This document contains no calculations or measurements, only machine-learned estimates of what each named method would give. Some random noise has been added.

The surrogate r2SCAN functional places the relaxed separation work (lower of the values for leaving the impurity on the film or on the substrate) for an interface holding an amount of O equivalent to 0.44 ML between Al(111) and Nb-ended aluminium diboride-type NbB2(0001) (remark: not checked against measurements) at 1.6 J/m².
Density functional theory with surrogate r2SCAN puts the relaxed separation work for the Ru(0001)-on-tugarinovite-type MoO2(100) interface carrying Al at 13.4 atoms per nm² (remark: not checked against measurements) at about 1.8 J/m².
This section concerns Au(001) deposited over S at 5.0 atoms per nm² on YF3(111) (β-YF3 structure) (remark: not checked against measurements), whose relaxed work of separation (cost per unit area of detaching the film, with the impurity on the more favourable face) in surrogate r2SCAN is about 0.09 J/m².
Surrogate r2SCAN+rVV10 | an overlayer of Co(0001) on TiO2-ended SrTiO3(001) (cubic perovskite structure) with C at 10.5 atoms per nm² at the buried interface (remark: this method failed a lab check: a work of adhesion's change between two substrates) | film-substrate work of separation (including relaxation, with the impurity remaining on the surface where it is more stable) | 0.8 J/m2
Note that the surrogate r2SCAN relaxed interfacial work of separation for Ag(111) bonded to Hf-ended HfB2(0001) (aluminium diboride structure) with 6.7 atoms/nm² of C in between (remark: not checked against measurements) is about 2.0 J/m2.
Q: What is the surrogate r2SCAN relaxed interfacial work of separation for Cd(0001) on SnO(001) (litharge structure) with 10.4 B atoms per square nanometre between them (remark: not checked against measurements)? A: about 0.2 J/m2.
The table lists the surrogate r2SCAN relaxed adhesion energy (work per area to split the interface, minimized over which surface keeps the impurity) for MgB2(10-11) (aluminium diboride structure) covered first with 1.0e15 O atoms per square centimetre and then with Al(001) (remark: not checked against measurements) as 1.1 J/m2.
For the Rh(111)/MgF2(101) (rutile structure) stack with Cl at 8.9 atoms per nm² between the layers (remark: not checked against measurements), the film-substrate work of separation (including relaxation, with the impurity remaining on the surface where it is more stable) expected from surrogate r2SCAN is 0.2 J/m².
Based on surrogate r2SCAN+rVV10, the impurity-modified work of separation for the Mo(110)/baddeleyite-type HfO2(111) interface after the addition of H at 10.3 atoms per nm² (remark: this method failed a lab check: a work of adhesion's change between two substrates) is estimated at 1.1 J/m2.
With the surrogate r2SCAN functional, the relaxed interfacial work of separation for anti-rutile-type Ti2N(111) covered first with Cr at an areal density of 12.5 nm^-2 and then with Bi(0001) (remark: not checked against measurements) works out to 2.3 J/m2.
Density functional theory with surrogate r2SCAN+rVV10 puts the work of separation for K(110) in contact with Ta-ended tungsten carbide-type TaN(0001) across an interface containing a sheet density of 6.7e14 Cl atoms per cm² (remark: this method has passed no lab check, and failed one on pairs that react) at 0.6 J/m2.
The surrogate r2SCAN+rVV10 prediction for the film-substrate work of separation (including relaxation, with the impurity remaining on the surface where it is more stable) of K(110) deposited over N at 1/2 monolayer coverage on Si-ended X1 oxyorthosilicate-type La2SiO5(010) (remark: this method failed a lab check: a work of adhesion's change between two substrates) is about 0.91 J/m².
